Properties predicted by machine learning for materials that may not exist (not calculations)

[an ML model of the study of a defect (r2SCAN, against HSE06's band edges)] Bi28Mo2O47 [P1, triclinic], tin at the bismuth position (SnBi) (remark: further charges may be stable): defect formation energy E_f (EF at midgap, most favorable chemical potentials) = 1.0 eV